Rough figures, taken from calculations and perturbed at random.

For Sb_Si at the a-Ni0.50Si0.50/Si contact (plane 1, site 1, 4 Si neighbours, sample 3), we find the approximate r2SCAN (Ansatz, on VASP's structure, spin orbit: False) energy of segregation from the bulk to be about -1.20 eV.
With approximate r2SCAN (Ansatz, on a learned potential's structure, coarse mesh), the grain boundary segregation energy per defect for a Σ3(111) twin boundary in molybdenum with sulfur atoms occupying interstitial positions 1 and 3 is about -2.3 eV.
Entry for a crystalline W3YC4 gate electrode on a-Al2O3, with 4.5 O/nm² at the interface (remark: a learned potential made the glass): approximate r2SCAN rigid work of separation = 3.0 J/m^2.
Method: approximate r2SCAN+rVV10; property: unrelaxed W_sep; structure: Cu(100)/single-layer ZrS3 (remark: the sheet didn't stay whole); value: 2.07 J/m^2.
Note on Se for Si in plane 1 (site 2, with 2 Ti and 3 Si as neighbours) at a contact of amorphous Ti0.50Si0.50 on Si, sample 13: shift in the Schottky barrier for electrons with approximate r2SCAN (Ansatz, on VASP's structure) is about -0.2 eV.
The approximate HSE06 (Ansatz, unrelaxed) data give the energy of segregation from the bulk for substitutional Ga on Si site 4 (4 Ti and 4 Si neighbors) in layer 1 of the a-Ti0.50Si0.50/Si interface (sample 3) as about -1.1 eV.
Evaluating the migration barrier for 3D diffusion for S migration by the interstitial mechanism in GaP (F-43m, zinc-blende, charge 0) with approximate HSE06 gives about 0.8 eV.
According to approximate r2SCAN, the metastable (2+/3+) charge transition level above the VBM for the vacancy–C complex (V_O–C_O) in quartz (SiO2) (P3_221, trigonal) (remark: C_O–v_O(+2) has rearranged away from the named sites; the host may rearrange around C_O–v_O(+2); a lower state of C_O–v_O(+2) may be missing; C_O–v_O(+2) may not be converged) equals about -0.40 eV.
The grain boundary segregation energy per defect that approximate r2SCAN assigns to the Co Σ11(113) grain boundary with N at interstitial site 1 is about -0.3 eV.
For reference, the approximate r2SCAN migration barrier for 3D diffusion for C migration by the interstitial mechanism in Y3Al5O12 (Ia-3d, garnet, charge +4) is about 1.83 eV.
